Machine-learning estimates for known or invented materials:

1. Sc14Al9GaOsPt3 (I4mm): ML-DFT (r2SCAN) width of the hyperbolic region 0.00 eV
2. SnNb₄Ti (Cmmm, #65): ML-DFT (r2SCAN) width of the hyperbolic region 0.00 eV
3. GaPd₃Si₂ (I4/mmm, #139): ML-DFT (r2SCAN) width of the hyperbolic region 0.00 eV
4. Ag₂CoInAl₄ (Cmcm, #63): ML-DFT (r2SCAN) width of the hyperbolic region 0.00 eV